Sn₀.₄₂Ta₀.₃₃W₀.₂₅O₂.₄₁₅ glass / ML-r2SCAN+rVV10 (remark: a learned potential made the glass) / density 6.7 g/cm³
amorphous Ge54S26Se20 / ML-r2SCAN+rVV10 (remark: a learned potential made the glass) / density 4.3 g/cm³
amorphous Hf72In21Ge7 oxide / ML-r2SCAN+rVV10 (remark: a learned potential made the glass) / density 8.6 g/cm³
Al₂₆Se₆₂Zn₁₂ glass / ML-r2SCAN+rVV10 (remark: a learned potential made the glass) / density 4.1 g/cm³
As₃₁Ge₃₃Se₁₃Te₂₃ glass / ML-r2SCAN+rVV10 (remark: a learned potential made the glass) / density 5.1 g/cm³
Ti₀.₅₉Sr₀.₂₉Mg₀.₁₂OxNy glass (N/(N+O) = 0.43) / ML-r2SCAN+rVV10 (remark: a learned potential made the glass) / density 4.1 g/cm³
Sn₀.₅₈Zn₀.₃₆Ga₀.₀₆O₁.₆₁ glass / ML-r2SCAN+rVV10 (remark: a learned potential made the glass) / density 6.3 g/cm³
Ti₀.₇₆Nb₀.₁₃La₀.₁₁O₂.₀₁ glass / ML-r2SCAN+rVV10 (remark: a learned potential made the glass) / density 4.4 g/cm³
Ga₂₆Ge₁₂Se₅₇Te₅ glass / ML-r2SCAN+rVV10 (remark: a learned potential made the glass) / density 4.7 g/cm³
amorphous Ti53Sn42Ge5 oxide / ML-r2SCAN+rVV10 (remark: a learned potential made the glass) / density 5.1 g/cm³
La₀.₇Ba₀.₃OxNy glass (N/(N+O) = 0.51) / ML-r2SCAN+rVV10 (remark: a learned potential made the glass) / density 5.7 g/cm³
Al₀.₆₅P₀.₃₅O₁.₈₅ glass / ML-r2SCAN+rVV10 (remark: a learned potential made the glass) / density 2.8 g/cm³